Machine-learning estimates, not calculations

When a film of P2$_1$/c Pt$_5$Se$_4$ (001) on P6$_3$/mcm Zr$_5$Si$_3$ (10$\bar{1}$0) is calculated with ML-predicted r²SCAN+rVV10, the work of separation is 3.27 J m-2.